Estimates, from a fitted model

# ML-estimated highest phonon frequency [cm⁻¹]; ML-estimated enthalpy of formation from the elements [eV/atom]; ML-estimated Debye temperature [K]; ML-estimated bulk modulus [GPa]; ML-estimated thermal conductivity λ [W/(m K)]
Sr2Fe0.6Ni0.4TeO6 758, -2.30, 419, 146, 2.75
Ga2NaAs2 267, -0.48, 256, 44.2, 3.12
KSeSiN (Pnma) 1178, -1.08, 257, 33.0, 2.49
NaKS5 497, -0.66, 225, 16.2, 1.18
CrSbSe4 285, -0.40, 196, 37.5, 1.55
Hf2Mn3Te6 (P-31c) 208, -0.72, 174, 33.1, 1.23
Co3Ti9TeO9 593, -2.29, 521, 163, 2.91
FeH2Cl5 1466, -0.87, 205, 12.4, 2.01
Zr0.6Cd0.4O2 753, -2.77, 443, 171, 3.89
CaSeF (C2/m) 402, -2.80, 305, 53, 2.24
Y2Ga4O9 764, -2.86, 579, 177, 8.3
Hf7Rb2Cl18 353, -1.96, 186, 27.2, 1.60
Mo1.8W0.2Se4 358, -0.78, 253, 46.7, 25.7
MoNiLaLiO6 (P21/m) 856, -2.45, 434, 119, 2.25
ZrMo2Se8 362, -0.62, 189, 26.9, 1.46
EuMg2O6P 1019, -3.15, 515, 126, 5.2
Ca13B6H8N12 2710, -1.10, 459, 65, 5.2
Zn0.99Cd0.01Te 185, -0.60, 224, 49.9, 9.4
MnPIr2 386, -0.47, 275, 239, 15.6
HgTeSO3F3 996, -1.45, 173, 23.2, 0.79
CoNaC2 1541, 0.13, 428, 68, 11.8
WNiZn2O6 821, -1.85, 433, 172, 2.69
SiFN 1019, -2.20, 644, 69, 21.1
La2MgS4 358, -2.24, 294, 67, 1.51